* Na₀.₅Ag₀.₅TaO₃/barium titanate heterostructure, strained to SrTiO₃ (001): an ML model of a dielectric-dependent hybrid+SOC (remark: this method failed a lab check) electron barrier from the first layer into the second -0.42 eV